Surrogate-model predictions for materials that may not exist.

Compound & Space group & System & Theory & Ionization energy [eV] \\
\hline
Sr2YTa3O11 (101) & Immm & from the bulk band edges & ML-r2SCAN & 6.2 \\
Ca4TiO6 (11-20) & R-3c & from the bulk band edges & ML-r2SCAN & 4.5 \\
Ca2V2S7 (031) & F222 & from the bulk band edges & ML-HSE06 & 6.7 \\
grossite (CaAl4O7) & - & (001) facet, from the bulk band edges & ML-HSE06 & 8.1 \\
Pb4Mn3O10 (100) & Fmm2 & from the bulk band edges & ML-HSE06 & 5.3 \\
OsSiO3 (001) & P-1 & from the bulk band edges & ML-HSE06 & 5.9 \\
C16H15NOS & P1 & (010) surface, from the bulk band edges & ML-HSE06 & 5.5 \\
YFeO3 (110) & C2/c & from the bulk band edges & ML-HSE06 & 6.3 \\
GePtO4 & Pmm2 & (012) surface, from the bulk band edges & ML-r2SCAN & 7.4 \\
PO3 (001) & C2/m & from the bulk band edges & ML-r²SCAN+rVV10 & 9.4 \\
Ca2MnO4 (110) & I4/mmm & from the bulk band edges & ML-HSE06 & 7.0 \\
MnScInSe3 (041) & Cmcm & from the bulk band edges & ML-r²SCAN+rVV10 & 5.0 \\
Cu3F8 (100) & P21/c & from the bulk band edges & ML-r²SCAN+rVV10 & 9.1 \\
LuScO3 (2-1-13) & R-3 & from the bulk band edges & ML-HSE06 & 7.2 \\
PtSbP (100) & P213 & from the bulk band edges & ML-r2SCAN & 5.2 \\
Pb7In16TiO40 (100) & Fmm2 & from the bulk band edges & ML-r2SCAN & 6.8 \\
Ba5Ti4Ge(BO3)10 (241) & C2/c & from the bulk band edges & ML-HSE06 & 7.5 \\
Mg6CoO8 & Fm-3m & (111) surface, from the bulk band edges & ML-r²SCAN+U & 5.6 \\
ordered GaTe0.5S0.5 (10-10) & P63mc & from the bulk band edges & ML-HSE06 & 5.1 \\
ZrGe2O6 & C2/c & (20-1) surface, from the bulk band edges & ML-HSE06 & 9.6 \\
delafossite CuNbN2 (0001) & - & from the bulk band edges & ML-HSE06 & 4.6 \\
CaAuF4 (112) & I4/mcm & from the bulk band edges & ML-r2SCAN & 7.1 \\
SrBiCuS3 (001) & Pnma & from the bulk band edges & ML-r2SCAN & 4.0 \\
RaMnOsO6 (110) & C2 & from the bulk band edges & ML-r²SCAN+U & 4.9 \\